{"compound": "TiSnO4", "space_group": "No. 8", "system": "H in an interstitial position, growth conditions most conducive to defect formation", "method": "ML-r2SCAN with HSE06 band edges", "remark": "further charges may be stable", "formation energy for EF in the middle of the band gap [eV]": -0.33}